Values estimated by a neural network for possibly hypothetical materials.

ML-DFT-r2SCAN run on Na8FeO6 in C222 finished: hole mass (along c) = 12.3 m_e
ML-DFT-r2SCAN run on Sm4GaBiS9 in Aea2 finished: hole mass (along c) = 4.2 m_e
ML-DFT-r2SCAN run on Ba3Hf3CrGe3N12 in Pmmn finished: hole mass (along c) = 3.0 m_e
ML-DFT-r2SCAN run on orthorhombic SrH2 in Pnma, orthorhombic finished: hole mass (along c) = 1.99 m_e
ML-DFT-r2SCAN run on orthorhombic CdMgS2 in Pna21, orthorhombic finished: hole mass (along c) = 2.12 m_e
ML-DFT-r2SCAN run on trigonal NaNdF4 in P3, trigonal finished: hole mass (along c) = 8.3 m_e
ML-r2SCAN+rVV10 run on Rb4Hg3Cl10 in I4/mmm finished: hole mass (along c) = 5.3 m_e
ML-r2SCAN+rVV10 run on tetragonal CsTl2TaSe4 in I-42m, tetragonal finished: hole mass (along c) = 1.64 m_e
ML-r2SCAN+rVV10 run on orthorhombic RbCuMgSe2 in Cmme, orthorhombic finished: hole mass (along c) = 1.72 m_e
ML-r2SCAN+rVV10 run on orthorhombic Cs3TaTeS3 in Pnna, orthorhombic finished: hole mass (along c) = 5.2 m_e
ML-r2SCAN+rVV10 run on rhombohedral NaTlB2Cl8 in R-3, rhombohedral finished: hole mass (along c) = 6.6 m_e
ML-DFT-r2SCAN run on trigonal BiHfTaO6 in P-31c, trigonal finished: hole mass (along c) = 0.54 m_e
ML-DFT-r2SCAN run on triclinic ZnCdSbC4O8 in P-1, triclinic finished: hole mass (along c) = 2.53 m_e
ML-DFT-r2SCAN run on trigonal NaPbLaF6 in P312, trigonal finished: hole mass (along c) = 1.44 m_e
ML-DFT-r2SCAN run on BiNbO4 in I41md finished: hole mass (along c) = 1.54 m_e
ML-DFT-r2SCAN run on SrZn(CO3)2 in R-3 finished: hole mass (along c) = 7.4 m_e